Estimated by a model fitted to DFT

C2/m In2Si2O7(110) on Pnma AlO2H(100) by ML-estimated r²SCAN+rVV10 -> W_sep 0.69 J m⁻²
tetragonal TiGa3(101) on top of hexagonal BaNiO3(10-10) by ML-estimated r²SCAN+rVV10 (remark: this method failed a lab check: work of separation) -> W_sep 2.16 J m⁻²
A15 Cr3Si(100) on top of hexagonal SrAg5(10-10) by ML-estimated r²SCAN+rVV10 -> W_sep 2.25 J m⁻²
Pm-3m NdCd(110) on I4/mcm W2B(101) by ML-estimated r²SCAN+rVV10 -> W_sep 3.3 J m⁻²
cubic NiMnSb(110) on top of tetragonal ZrO2(100) by ML-estimated r²SCAN+rVV10 (remark: this method failed a lab check: work of separation) -> W_sep 1.38 J m⁻²
cubic ScS(100) on top of tetragonal NbP(001) by ML-estimated r²SCAN+rVV10 -> W_sep 2.24 J m⁻²
hexagonal Hf5Si3(10-10) on top of α-Ta(110) by ML-estimated r²SCAN+rVV10 -> W_sep 4.39 J m⁻²
CsCl-type PrCd(111) on top of tetragonal Ti5Se4(100) by ML-estimated r²SCAN+rVV10 -> W_sep 1.29 J m⁻²
tetragonal CoPt(101) on top of TiSi2(001) (Fddd) by ML-estimated r²SCAN+rVV10 -> W_sep 4.53 J m⁻²
orthorhombic antiperovskite Ca3AsN(110) on top of rhombohedral NaHoS2(0001) by ML-estimated r²SCAN+rVV10 -> W_sep 1.12 J m⁻²
CuPd(110) on GaN(10−10) (wurtzite structure) by ML-estimated r²SCAN+rVV10 (remark: this method failed its lab check) -> W_sep 2.18 J m⁻²
NaCl-type HoS(100) on top of monoclinic Ni3Sn4(001) by ML-estimated r²SCAN+rVV10 -> W_sep 1.49 J m⁻²
trigonal SiO2(10-10) on top of rhombohedral KYS2(10-14) by ML-estimated r²SCAN+rVV10 -> W_sep 1.25 J m⁻²
cubic NdSe(100) on top of cubic CaO(100) by ML-estimated r²SCAN+rVV10 (remark: this method failed a lab check: work of separation) -> W_sep 0.63 J m⁻²
C49 ZrSi2(010) on top of L21 Co2MnAl(100) by ML-estimated r²SCAN+rVV10 -> W_sep 4.14 J m⁻²
orthorhombic CuTe(001) on top of hexagonal Ti(10-10) by ML-estimated r²SCAN+rVV10 -> W_sep 2.29 J m⁻²
B20 PdGa(100) on top of orthorhombic P2O5(100) by ML-estimated r²SCAN+rVV10 (remark: this method failed a lab check: work of separation) -> W_sep 0.27 J m⁻²
cubic Fe3O4(100) on top of cubic RuAl(100) by ML-estimated r²SCAN+rVV10 -> W_sep 4.27 J m⁻²
tetragonal Mo5Ge3(100) on top of tetragonal RuIn3(001) by ML-estimated r²SCAN+rVV10 (remark: this method failed a lab check: work of separation) -> W_sep 2.29 J m⁻²
orthorhombic GeS(100) on top of trigonal SrGeTeO6(11-22) by ML-estimated r²SCAN+rVV10 -> W_sep 0.87 J m⁻²
TiSi2(010) (Cmcm) on top of tetragonal BaWO4(001) by ML-estimated r²SCAN+rVV10 (remark: this method failed a lab check: work of separation) -> W_sep 1.38 J m⁻²
Fd-3m YPt2(110) on P-43m Cu3TaSe4(110) by ML-estimated r²SCAN+rVV10 (remark: this method failed a lab check: work of separation) -> W_sep 1.55 J m⁻²
hexagonal AlB2(0001) on top of tetragonal Mo3B2(100) by ML-estimated r²SCAN+rVV10 -> W_sep 4.05 J m⁻²
TaN(10-10) (P-62m) on top of monoclinic Ta6S(001) by ML-estimated r²SCAN+rVV10 -> W_sep 4.44 J m⁻²